Sc5Be9Cd6As15 (P21/c), at 300 K by ML-r2SCAN+rVV10 -> lattice thermal conductivity κ_pure of isotopically pure material 1.89 W/m-K
Ba2PbUO6 (P21/c) by ML-DFT-r2SCAN -> κ_L (avg., isotopically pure, 300 K, r2SCAN-BTE) 1.40 W/m-K
zinc chromate(VI) (No. 64), absolute temperature 300 K by ML-DFT-r2SCAN -> lattice thermal conductivity κ_pure of isotopically pure material 3.6 W/m-K
Ca5MnS6 (No. 12), temperature: 300 by ML-r2SCAN+rVV10 -> κ_L (avg., isotopically pure, 300 K, r2SCAN-BTE) 4.2 W/m-K